Machine-learning estimates for materials that may not exist (not calculations)

[ML-r2SCAN+rVV10 with HSE06 band edges] orthorhombic InS(010)/tetragonal SnO₂(100) junction, fit 2: ΔEv (InS relative to SnO₂) = 2.52 eV